Be0.6Mn0.4O (beryllium manganese oxide) (RT): ML-estimated band gap = 6.16 electronvolts